Formula	Space group	Theory	Stiffness coefficient c13 [GPa]
Ba3SrIn12Pt2Rh2	P21/m	ML-r2SCAN	38